Predictions of a model fitted to DFT for known or invented materials

[ML-r²SCAN+rVV10] LaBiSe (space group Pnma), V_{Bi}^{×} defect, Bi-rich: defect formation energy = 1.10 eV
[ML-GW (G0W0 from r²SCAN)] PtO(SeO4) (space group P2_1/c): predicted band gap = 2.54 eV